Estimates, from a fitted model

For each compound: ML-estimated shear modulus [GPa]; ML-estimated formation enthalpy [eV per atom]; ML-estimated atomic volume [Å³/atom]; ML-estimated CTE [10⁻⁶/K]; ML-estimated thermal conductivity k [W/(cm K)]
CoC4N4 (P21/m), 9.7 0.39 18.07 9.2 0.060
Al4 Fe2 Ge7 Mn6 O28, 77 -2.3 10.51 6.5 0.032
Cu2 F13 K1 Sn2, 19.9 -2.5 14.03 18.7 0.019
H8 In1 Li1 N4, 19.6 -0.30 9.24 21.2 0.028
Br7 Ca3 Cs1, 7.8 -2.3 35.4 30.7 0.0071
PrZnSn, 42.0 -0.68 24.9 14.6 0.052
Ga1 In4 Ti6, 59 -0.29 18.56 12.0 0.062
PtC, 85 0.29 11.67 9.4 0.25
F3 Rb1 Sc1, 30.7 -3.5 15.98 19.3 0.15
Ge1 Li1 Nb1, 62 -0.43 15.85 12.8 0.14
Ca0.6Cd0.4H4SO6, 15.9 -1.6 10.28 19.1 0.011
Al2 Cs9 F15, 12.2 -3.3 21.6 29.9 0.0065
La3 O6 S3 Sc1 W1, 49.8 -3.0 16.67 9.3 0.020
C1 Cd4, 23.8 0.33 19.17 18.9 0.20
Ho7As4, 45.0 -1.3 24.2 11.6 0.050
Dy2 O4 Y1, 69 -3.8 14.83 8.5 0.039